At the ML-r²SCAN level, Ca1 F6 Ir1 (P312) (remark: without LO-TO splitting) shows a highest optical phonon frequency at Γ of 629 1/cm. At the ML-r2SCAN+rVV10 with HSE06 band edges level, a cubic Si(111)/cubic BaSnO3(100) heterostructure, fit 3 shows a valence band offset (Si relative to BaSnO3) of 2.6 eV. At the ML-r2SCAN+rVV10 level, the NaTaO3(001)/Sn(100) interface (remark: this method failed a lab check) shows an ideal work of separation of 0.5 J/m2. According to ML-HSE06 + SOC, an AlAs/AlAsSb (Sb fraction 0.5) heterostructure, strained to InP (001) (remark: this method failed a lab check) has a conduction band offset (AlAs0.5Sb0.5 relative to AlAs) of 0.3 eV.